Surrogate-model predictions

Crystal & Space group & Case & Functional & Migration barrier [eV] \\
\hline
GaSb & F-43m & Co migration by the interstitial mechanism, zinc-blende, charge 0 & ML-estimated DFT (r2SCAN) & 0.25 \\
cubic C & Fd-3m, no. 227 & interstitial Mg ($\mathrm{Mg_{i}}$) diffusion, diamond-cubic, net charge 0 & estimated DFT (r2SCAN) & 1.85 \\
orthorhombic Si$_{2}$N$_{2}$O & Cmc2$_{1}$, no. 36 & N-vacancy-assisted migration of N-site Cl, orthorhombic, singly positive & surrogate DFT (r2SCAN) & 4.61 \\
tetragonal ZrO$_{2}$ & P4$_{2}$/nmc, no. 137 & Zr-vacancy-assisted migration of Zr-site Lu, tetragonal, net charge -5 & surrogate DFT (r2SCAN) & 3.17 \\
cubic SiC & F-43m, no. 216 & interstitial Ca ($\mathrm{Ca_{i}}$) diffusion, 3C, doubly positive & ML-estimated DFT (r2SCAN) & 2.27 \\
orthorhombic HfO$_{2}$ & Pca2$_{1}$, no. 29 & O-vacancy-assisted migration of O-site N, polar orthorhombic, singly positive & ML-predicted DFT (r2SCAN) & 1.32 \\
Sc2O3 & Ia-3 & Ta migration by the interstitial mechanism, bixbyite, charge +2 & estimated DFT (r2SCAN) & 2.32 \\
AlN & P63mc & Ta migration by the vacancy mechanism, wurtzite, on Al's site, paired with a vacancy of Al, charge -1 & ML-DFT (r2SCAN) & 2.98 \\
GaN & P63mc & Nb migration by the interstitial mechanism, wurtzite, charge +3 & estimated hybrid DFT (HSE06) & 1.7 \\